Machine-learning estimates, not calculations

Task: estimate the surrogate r²SCAN+rVV10 result for Pm-3m YPt₃(110) grown on Fd-3m cobalt chromite (100) (remark: this method failed a lab check: work of separation).
Answer: interface separation energy 3.11 J/m²

Task: estimate the surrogate r²SCAN+rVV10 result for Cmce Ga(100) on P-3m1 HfSe2(0001) (remark: this method failed a lab check: work of separation).
Answer: interface separation energy 0.44 J/m²

Q: What does surrogate r²SCAN+rVV10 give for Cmcm yttrium monosilicide (111) grown on I4/m Ti₅Te₄(110)?
A: The interface separation energy is 1.09 J/m².

Task: estimate the surrogate r²SCAN+rVV10 result for Au(001) on YVO4(110) (zircon structure) (remark: this method failed a lab check: a work of adhesion's change between two substrates).
Answer: work of interfacial separation per unit area 0.57 J/m²

Task: estimate the surrogate r²SCAN+rVV10 result for Fd-3m MgCu₂(110) grown on Fm-3m rubidium hexachlorostannate (110) (remark: this method failed a lab check: work of separation).
Answer: interface separation energy 1.12 J/m²

Task: estimate the surrogate r²SCAN+rVV10 result for Pm-3m ZrIr₃(100) grown on Pm-3m scandium fluoride (100) (remark: this method failed a lab check: work of separation).
Answer: interface separation energy 0.96 J/m²

Q: What does surrogate r²SCAN+rVV10 give for Pnma strontium zinc oxide (001) grown on P6₃/mmc potassium arsenide (0001)?
A: The interface separation energy is 0.54 J/m².

Q: What does surrogate r²SCAN+rVV10 give for I4/mmm titanium trialuminide (101) grown on P6/mmm YCu₅(0001)?
A: The interface separation energy is 3.32 J/m².

Q: What does surrogate r²SCAN+rVV10 give for C2/m Ni₃Sn₄(100) grown on Fm-3m calcium selenide (100) (remark: this method failed a lab check: work of separation)?
A: The interface separation energy is 1.21 J/m².

Q: What does surrogate r²SCAN+rVV10 give for P-4m2 AlInP2(100) [zincblende (110)] on Pnma Sr3SiO(100)?
A: The interface separation energy is 1.03 J/m².

Q: What does surrogate r²SCAN+rVV10 give for P63/mmc Dy(0001) on Cmcm Hf3AlN(021)?
A: The interface separation energy is 3.06 J/m².

Q: What does surrogate r²SCAN+rVV10 give for I4/mcm RbN3(100) on R-3m KNdS2(0001)?
A: The interface separation energy is 0.29 J/m².